These calculated values have been blurred a little, so none is exact.

Approximate r²SCAN predicts the site energy when replacing nitrogen in the second atomic layer of GaN, with the main interface site taken as zero for the AlN/GaN(0001) heterostructure with an interfacial N atom replaced by C (impurity sheet density 2.85×10¹⁴ cm⁻²) to be -0.01 eV.
Checked the approximate HSE06 transition level ε(3-/2-) measured from the VBM for the complex formed by a substitutional Mg impurity at the Si site and a Si antisite on the N site in β-Si3N4 (P6_3/m) and got about 3.61 eV.
Q: What is the approximate r²SCAN transition level ε(2-/0) measured from the VBM for the complex formed by a substitutional C impurity at the O site and a substitutional C impurity at the Si site in quartz (SiO2) (P3_221) (remark: C_O–C_Si(-2) has rearranged away from the named sites)? A: about 4.69 eV.
Our approximate r²SCAN estimate of the lowest obtained energy ΔE_min at 3.61 Å defect spacing and charge -1, measured from the closest-pair configuration for the complex formed by a substitutional Sc impurity at the Si site and a C-site vacancy in 4H-SiC (P6_3mc) is 2.35 eV.
The approximate r²SCAN value of the energy change on moving the impurity from the main interface site to the In site in the bulk of In0.25Ga0.75N for Cd replacing Ga or In at the interface of In0.25Ga0.75N grown on GaN(0001) (impurity sheet density 2.85×10¹⁴ cm⁻²) (remark: a nearly equal site gives another shift) is about -0.10 eV.
In the approximate r²SCAN description of Pt in an hcp Co matrix (T = 800 K), the ΔG_seg at grain boundaries is about -0.2 eV.
The approximate HSE06 number for the metastable transition level ε(+/2+) measured down from the CBM of F on O's site next to Si on Y's site in cubic Y2O3 (Ia-3) is 0.69 eV.
Next is hexagonal Nb2AlC (0001)/tetragonal Cu2ZnGeSe4 (101) (remark: this method failed a lab check: a barrier's change between two metals on one substrate), where approximate r²SCAN+rVV10 with HSE06 band edges puts the n-type SBH at about 0.06 eV.
This section concerns an indium–phosphorus divacancy in zinc-blende InP, whose transition level ε(2-/0) measured down from the CBM in approximate HSE06 is about 0.47 eV.
Entry for the Al0.25Ga0.75N/GaN(0001) heterostructure with an interfacial N atom replaced by P (impurity sheet density 2.85×10¹⁴ cm⁻²): approximate r²SCAN impurity transfer energy from bulk GaN to bulk Al0.25Ga0.75N = 0.3 eV.
According to approximate r²SCAN, the metastable transition level ε(-/0) measured from the VBM for the complex formed by a substitutional P impurity at the Ge site and an O interstitial defect in zinc-blende Si0.5Ge0.5 (F-43m, ordered alloy structure) equals 1.13 eV.
